## monoclinic PuHfF7 in P21
ML-r2SCAN+U results
remark: without LO-TO splitting
top optical phonon: 634 cm⁻¹

## monoclinic NaVMoO6(100) slab in Cm, from the bulk band edges
ML-hybrid DFT (HSE06) results
ionization potential: 8.7 eV

## hexagonal lanthanum fluoroselenide (LaSeF) in P63/mmc, I_Se, in the growth that favours it most
ML-r2SCAN with HSE06 band edges results
remark: further charges may be stable
formation energy with Fermi level in mid gap: -0.5 eV

## Pb(001)/SrHfO3(001) interface
ML-r2SCAN+rVV10 with HSE06 band edges results
electron barrier: 2.1 eV

## Ga0.53Ta0.47O1.97 glass
ML-r2SCAN+rVV10 results
remark: a learned potential made the glass
formation energy: -2.5 eV/atom

## Ag(001)/Sn-terminated SrSnO3(010) interface
ML-r2SCAN+rVV10 results
remark: this method failed a lab check
work of separation: 1.3 J/m²

## monoclinic Ba2SnO2Se2 in C2/m
ML-DFT (r2SCAN) results
electronic permittivity: 5.2

## Si0.58Y0.31Sc0.11O1.79 glass
ML-DFT (r2SCAN) results
remark: a learned potential made the glass
estimated gap with tail states: 4.6 eV

## Zn(0001) on LaInO3(100) (orthorhombic perovskite structure)
ML-r2SCAN+rVV10 results
remark: this method failed a lab check
work of separation: 1.0 J/m²

## Fm-3m Co(111) on P21/c NdCuS2(001)
ML-r2SCAN+rVV10 with HSE06 band edges results
remark: this method failed a lab check; 4f levels left out
electron barrier: 0.9 eV

## tetragonal CoMoAl2 in P4/mmm
ML-DFT (r2SCAN) results
bulk modulus: 176 GPa

## YCu5(0001) deposited on NdRhO3(100)
ML-r2SCAN+rVV10 with HSE06 band edges results
remark: this method failed a lab check; 4f levels left out
electron barrier: 0.9 eV